Machine-learning estimates, not calculations

Q: What does estimated HSE06 give for a complex of an interstitial Be atom and substitutional Mg on the Si site at nearest-neighbour separation in low quartz (SiO2) (remark: shallow levels aren't counted)?
A: The transition level above valence band (+1/0) is 2.72 eV.